Machine-learning estimates for possibly hypothetical materials.

Formula  Symmetry  System  Method  Variation of the total magnetic moment [μB]
Si3N4  Fd-3m, No. 227  V_N^0, N-rich regime  ML-r²SCAN  0.98